* amorphous hafnium titanium lanthanum oxide (Hf₀.₄₇Ti₀.₂₈La₀.₂₅O₁.₈₇₅): ML-r²SCAN+rVV10 (remark: a learned potential made the glass) formation energy per atom (E_form) -3.66 eV per atom
* BiPbIn₂ (P4mm): ML-DFT-r2SCAN bulk modulus 36.4 GPa
* ZrIr₃/GaN (0001) stack: ML-r²SCAN with HSE06 band edges (remark: this method failed a lab check) ΦBn 1.29 eV
* amorphous Se-Sb-Te-Bi (24 at.% Sb, 20 at.% Te and 9 at.% Bi, balance Se): ML-r²SCAN+rVV10 (remark: a learned potential made the glass) dens. 5.53 g/cc
* VZr₂YO₈ (I4̄): ML-DFT-HSE06 estimated bandgap energy 3.98 eV
* Mg4MnAgAu2 (Im-3m): ML-DFT-r2SCAN formation enthalpy -0.35 eV per atom
* amorphous S-Bi-Te (29 at.% Bi and 24 at.% Te, balance S): ML-r²SCAN+rVV10 (remark: a learned potential made the glass) formation energy per atom (E_form) -0.15 eV per atom
* La4W3MoO14 (C2/m): ML-r²SCAN+U bulk modulus 179 GPa
* orthorhombic SrGd₂O₄ (001)/cubic SrTiO₃ (110) junction, fit 2: ML-r²SCAN+rVV10 (remark: this method failed a lab check) interfacial work of separation 1.53 J/m^2
* ZrScN₂ (P4/mmm): ML-DFT-PBEsol electron-phonon resistivity at 300 K 9.1 μΩ cm
* YNa₂O₂F (P3̄m1): ML-DFT-r2SCAN bulk modulus 77 GPa
* CrB/BAs (001) stack: ML-r²SCAN with HSE06 band edges (remark: this method failed a lab check) ΦBn 1.24 eV
* PdZr₄Si (I422): ML-DFT-r2SCAN formation enthalpy -0.60 eV per atom
* BeCa₃Se₄ (I4/mmm), neutral Se vacancy (V_{Se}), Se-rich regime: ML-r²SCAN+rVV10 E_f 4.09 eV
* Ga₄CuNiSc₂ (Amm2): ML-DFT-r2SCAN plasma frequency ωp 3.45 eV
* KH₂PO₄ (monopotassium phosphate) (P2/c): ML-DFT-r2SCAN clamped-ion dielectric permittivity ε(∞) 2.23